Formula & Space group & System & Theory & Remark & Result \\
\hline
crystalline IrSnN2 on amorphous ZrO2 & - & - & ML-r²SCAN & a learned potential made the glass; this method failed a lab check & EWF 4.27 eV \\
amorphous Ta46Ba36Si18 oxide & - & - & ML-r2SCAN with HSE06's shift & a learned potential made the glass; this method failed a lab check & estimated Tauc gap 5.19 eV \\
Mn1 O6 Pt3 & Cmmm & - & ML-r²SCAN & - & shear modulus 75 GPa \\
(011)-oriented B2 Sc1 Si2 Y1 surface & Imma & - & ML-r²SCAN & - & γ$_{surf}$ 1.65 J/m² \\
amorphous Al55La45 oxynitride with 72% N & - & - & ML-r2SCAN+rVV10 & a learned potential made the glass & volumetric mass density 4.96 g/cm³ \\
amorphous B65Al35 oxynitride with 32% N & - & - & ML-r2SCAN+rVV10 & a learned potential made the glass & volumetric mass density 2.39 g/cm³ \\
hexagonal GaN(10$\bar{1}$0)/cubic ZnS(110) interface & - & - & ML-r2SCAN+rVV10 & this method failed a lab check & W$_{sep}$ 0.98 J/m² \\
Cr1 O8 Rb1 Se2 & C2/m & - & ML-r2SCAN+U & - & shear modulus 24.1 GPa \\
InLa3O6 & Pca21 & - & ML-r²SCAN & - & shear modulus 44.4 GPa \\
Ba7CaSn2As14Rh16 & Pm & - & ML-r²SCAN & - & formation energy per atom -0.86 eV atom⁻¹ \\
Ba1 Hf1 In1 P3 & Cmcm & - & ML-r²SCAN & - & incompressibility 64 GPa \\
PbS(100)/AlInAs$_2$(100) [zincblende (110)] interface & - & - & ML-r2SCAN+rVV10 with HSE06 band edges & - & E$_v$(film) - E$_v$(substrate) -0.07 eV \\
In0.1875Al0.8125P/AlAs0.0625P0.9375 on GaAs(001) & - & - & ML-HSE06 + SOC & this method failed a lab check & E$_v$(first layer) - E$_v$(second layer) 0.02 eV \\
amorphous Te45Hf34Zn21 oxide & - & - & ML-r2SCAN+rVV10 & a learned potential made the glass & energy of formation ΔE$_f$ -2.14 eV atom⁻¹ \\
InAs/In0.5Ga0.5As on In0.8125Al0.1875As(001) & - & - & ML-HSE06 + SOC & this method failed a lab check & E$_v$(first layer) - E$_v$(second layer) -0.04 eV \\
P63mc GaN(11-20) on Fd-3m CoAl2O4(100) & - & - & ML-r2SCAN+rVV10 & this method failed a lab check & W$_{sep}$ 2.87 J/m² \\
C1 Hf1 Mg1 Ti1 & P6$_3$mc & - & ML-r²SCAN & - & shear modulus 59 GPa \\
(201)-oriented Al1 Cs2 In1 O4 surface & P1 & - & ML-r²SCAN & - & γ$_{surf}$ 0.71 J/m² \\
(0001)-oriented Fe12 La2 Si7 surface & P$\bar{6}$ & - & ML-r²SCAN & - & work function Φ 3.43 eV \\
(111)-oriented Al1 Cs2 F6 Li1 surface & Fm$\bar{3}$m & - & ML-r²SCAN & - & γ$_{surf}$ 0.29 J/m² \\
(010)-oriented Li2 Mg1 Se4 Si1 surface & Pc & - & ML-r²SCAN & - & ionisation energy 6.20 eV \\
Ir(111) on a TeO$_2$(101) substrate & - & - & ML-r2SCAN+rVV10 with HSE06 band edges & - & n-SBH 2.00 eV \\
Zr2Si2SeS & P4mm & (110) surface & ML-r²SCAN & - & γ$_{surf}$ 1.12 J/m² \\
Cd1 Se2 Sr1 & P$\bar{4}$m2 & - & ML-r2SCAN+rVV10 & - & formation energy per atom -1.37 eV atom⁻¹ \\